Q: What does ML-r²SCAN give for crystalline Pt3Ru on amorphous Al2O3 (remark: a learned potential made the glass; this method failed a lab check)?
A: The effective metal work function is 5.47 eV.